Estimates, from a fitted model

Columns: ML-estimated elastic stiffness c_11 [GPa]; ML-estimated Debye temperature [K]; ML-estimated volume per atom [Å³]; ML-estimated melting point [K]; ML-estimated enthalpy of formation [eV/atom]
Ca$_{0.019}$Fe$_{0.931}$O (No. 225), 240 450 10.11 1700 -1.5
Mg$_2$Si$_{0.05}$Ge$_{0.95}$, 120 490 21.7 1400 -0.36
Al4 Ge6 Os7, 350 350 14.73 1800 -0.31
TeIn2O2, 130 230 19.22 1400 -1.4
PbSe$_{1.88}$Pt$_{0.12}$, 61 160 26.6 1000 -0.34
Ce2Fe2S7, 130 300 20.4 1400 -1.4
V$_2$Al$_{19.9}$Ga$_{0.3}$, 140 440 16.54 1100 -0.14
FeO3N, 130 390 11.39 750 -0.79